Estimates, from a fitted model

For each compound: ML-estimated linear thermal expansion coefficient [10⁻⁶/K]; ML-estimated shear modulus [gigapascals]
Al2 Ti3: 11.1 68
Ba2 Fe2 La1 O8 Ta1: 10.7 65
Co0.47Zn0.53O: 11.7 60
Sc0.028Al1.977Ge0.0796Si0.9154O5: 6.9 102
Cu2 Ni3 Rb2 Se6: 24.3 14.8
Cd2.85Ba0.15CSb0.75: 15.0 23.7
monoclinic As2 Mg3 O8 (P21/c): 8.7 45.4
In0.95O0.05: 26.6 8.3
Pr1 S8 W6: 10.3 51
C1 Hf1 In1 Nb1: 8.3 91
orthorhombic P0.92As0.08 (Cmce): 8.6 21.5
C7 Nb3 Ni3 Ti7: 8.1 114
KRb7Cu3Cl14: 32.8 6.7
CaBr2O2: 27.9 13.2
B2 Rb1 Sc1 Se5: 18.3 11.8
NaGaSe2: 20.7 14.1
Cu2 Te3: 15.1 16.9
Er7Al2I12O: 23.1 12.7
Ta0.0097Sb0.9903: 12.1 22.6
C1 Cr1 In1 V1: 10.9 81
Ba1 La1 O4 Sc1: 10.6 63
SrCo: 21.6 10.0
SrAlS2: 13.4 25.6
Co2 I2 O5 Sr3: 16.9 31.1
Sc2MnPdO6: 8.6 80
Ge2 Li1 Sn1 Yb2: 16.7 28.3
Al1 Ga2 O6 Tl1: 6.4 70
Ag2 Cr4 O13: 17.4 14.7
B1 Bi2 Lu1 Rb2 S7: 19.4 15.2
H2 Ru1 S6 Sc2: 12.7 21.2
Fe1 I1: 22.2 11.5
cubic Dy2 O12 Pd3 Zn3 (Ia-3d): 8.4 63